Estimates, from a fitted model

# ML-estimated low-frequency dielectric constant; ML-estimated volume per atom [Å³ per atom]
BiNbCu0.007Co0.0001Ni0.0059S4.022 is 46.9 22.7
Br1 Fe4 O22 P5 Si2 is 8.6 12.39
Al1 S1 (P63/mmc) is 8.6 21.1
CsCaPO4 is 8.8 15.75
NaSCO is 6.4 16.85
NaYNb2O7 is 32.3 12.75
Sr3CeHo6Ta6O29 is 22.0 13.27
Cd1 O3 Zr1 is 19.8 12.91
Ba3 Ca2 S15 Ta4 is 35.3 23.7
Na2CdSe2O6 is 8.3 14.33
Er9TaZn6O22 is 13.7 13.12
Li0.3Na0.7GeBiO4 is 18.2 14.11
Cl2 O5 (P21/c) is 5.4 15.82
Nd1 Se6 Ta1 Ti1 is 38.2 23.8
BaCa(WO4)2 is 10.3 14.47
PbTi0.46Hf0.54O3 is 350 13.50
CaBrCl is 6.6 30.0
Sr0.2Pb2.8O4 is 24.7 17.63
Ba2 In1 Nd1 O5 is 19.4 17.56
H2 O6 S1 Si1 is 5.6 9.83
GeS0.94O0.06 is 18.9 20.9
Mg0.73Be0.27O is 9.6 8.78
BaSnGeO5 is 12.2 14.57
Cu2 In2 S5 (Pna21) is 12.2 20.9